Neural-network predictions for materials that may not exist (not simulated directly).

At the ML-DFT-r2SCAN level, PdSbTe2 [No. 15] shows a predicted band gap with spin-orbit coupling of 0.00 eV.
At the ML-DFT-r2SCAN level, Ba2CuIn3Sb4 [P-4m2] shows a predicted band gap with spin-orbit coupling of 0.00 eV.